crystal	theory	remark	effective work function [eV]
amorphous HfO₂ covered by largely disordered AuZr	ML-r2SCAN	a learned potential made the glass; this method failed a lab check	3.62
amorphous ZrO₂ covered by CoPt, interfacial oxygen 7 nm⁻²	ML-r2SCAN	a learned potential made the glass; this method failed a lab check	5.75